1. amorphous (ZrO<sub>2</sub>)<sub>0.87</sub>(SrO)<sub>0.13</sub>: ML-r2SCAN+rVV10 (remark: a learned potential made the glass) density 5.31 g/cm³
2. amorphous Ta<sub>15</sub>As<sub>33</sub>Te<sub>52</sub> (at.%): ML-r2SCAN+rVV10 (remark: a learned potential made the glass) density 6.00 g/cm³
3. amorphous Si51Al49 oxynitride with 53% N: ML-r2SCAN+rVV10 (remark: a learned potential made the glass) density 2.98 g/cm³
4. amorphous Ag9Ge91: ML-r2SCAN+rVV10 (remark: a learned potential made the glass) density 5.72 g/cm³
5. amorphous La33Pb24Ba24Si19 oxide: ML-r2SCAN+rVV10 (remark: a learned potential made the glass) density 6.06 g/cm³
6. amorphous Al<sub>0.58</sub>Hf<sub>0.42</sub>O<sub>1.18</sub>N<sub>0.35</sub>: ML-r2SCAN+rVV10 (remark: a learned potential made the glass) density 6.44 g/cm³
7. amorphous Zr<sub>24</sub>Si<sub>44</sub>P<sub>32</sub> (at.%): ML-r²SCAN (remark: a learned potential made the glass) density 4.35 g/cm³
8. amorphous Ta<sub>19</sub>Te<sub>81</sub> (at.%): ML-r2SCAN+rVV10 (remark: a learned potential made the glass) density 6.35 g/cm³
9. amorphous (HfO<sub>2</sub>)<sub>0.592</sub>(P<sub>2</sub>O<sub>5</sub>)<sub>0.19</sub>(La<sub>2</sub>O<sub>3</sub>)<sub>0.141</sub>(Sc<sub>2</sub>O<sub>3</sub>)<sub>0.077</sub>: ML-r2SCAN+rVV10 (remark: a learned potential made the glass) density 6.20 g/cm³
10. amorphous Co<sub>53</sub>Bi<sub>10</sub>B<sub>37</sub> (at.%): ML-r²SCAN (remark: a learned potential made the glass) density 8.51 g/cm³
11. amorphous La84Zr16 oxide: ML-r2SCAN+rVV10 (remark: a learned potential made the glass) density 6.12 g/cm³
12. amorphous (Al<sub>2</sub>O<sub>3</sub>)<sub>0.288</sub>(HfO<sub>2</sub>)<sub>0.485</sub>(Sc<sub>2</sub>O<sub>3</sub>)<sub>0.114</sub>(Y<sub>2</sub>O<sub>3</sub>)<sub>0.114</sub>: ML-r2SCAN+rVV10 (remark: a learned potential made the glass) density 5.94 g/cm³